Machine-learning estimates, not calculations

Q: What does ML-estimated HSE06 give for the nearest-neighbour pair of Fe occupying one Al site and the O_N substitutional defect in wurtzite AlN (P63mc)?
A: The association energy for Fe_Al(-1) + O_N(+1) → Fe_Al–O_N(0) is 1.2 eV.

Task: estimate the surrogate HSE06 result for the 1NN complex of the P-on-O substitution with an interstitial Fe atom in monoclinic ZrO2 (remark: shallow levels aren't counted).
Answer: thermodynamic charge transition level (0/-1) from the valence band 3.98 eV

Q: What does surrogate HSE06 give for the nearest-neighbour pair of the Sc_Sn substitutional defect and one Cl atom in an interstitial position in rutile SnO2 (P42/mnm) (remark: shallow levels aren't counted)?
A: The energy of the +2/+1 transition above the valence band top is 0.21 eV.

Task: estimate the estimated HSE06 result for N on the O sublattice as a nearest neighbour of Sc at a site normally held by Hf in polar orthorhombic HfO2.
Answer: binding energy (positive if they attract) (N_O(+2) + Sc_Hf(-1) → N_O–Sc_Hf(+1)) 0.7 eV